# Surrogate-model predictions (not simulated directly)

crystal	functional	remark	n-type SBH [eV]
P63/mmc NiAs(10-10) on Fm-3m Na2Te(111)	ML-r2SCAN+rVV10 with HSE06 band edges	this method failed a lab check	1.90
Pm-3m NiAl(110) on P4mm BaTiO3(110)	ML-r2SCAN+rVV10 with HSE06 band edges	this method failed a lab check	0.00
SiO2(110) (I-42d) with a tetragonal HfSiS(001) overlayer	ML-r2SCAN+rVV10 with HSE06 band edges	this method failed a lab check	3.07
orthorhombic GdAlO3(110) with an orthorhombic CrB(010) overlayer	ML-r2SCAN+rVV10 with HSE06 band edges	this method failed a lab check; 4f levels left out	2.93
orthorhombic SrHfO3(010) with a monoclinic Hf2Te(001) overlayer	ML-r2SCAN+rVV10 with HSE06 band edges	this method failed a lab check	1.36
tetragonal Pb2ZrTiO6(110) [perovskite (100)] with a B2 ErMg(100) overlayer	ML-r2SCAN+rVV10 with HSE06 band edges	this method failed a lab check; 4f levels left out	0.27
tetragonal BiOCl(001) with a pyrite-type PdAs2(100) overlayer	ML-r2SCAN+rVV10 with HSE06 band edges	this method failed a lab check	0.10
trigonal BaMg2As2(10-11) with a rock-salt ThSe(100) overlayer	ML-r2SCAN+rVV10 with HSE06 band edges	this method failed a lab check	0.10